Estimates, from a fitted model

Columns: ML-estimated direct gap [electronvolts]; ML-estimated coefficient of linear thermal expansion [10⁻⁶/K]; ML-estimated Debye temperature Θ_D [K]; ML-estimated microhardness [GPa]; ML-estimated thermal conductivity [W/(m K)]
Ca2W2O7: 1.7 10 440 8.2 2.94
AlO: 4.0 7.8 660 10.3 22.5
HoZnAgN₂: 1.8 10 340 6.0 2.93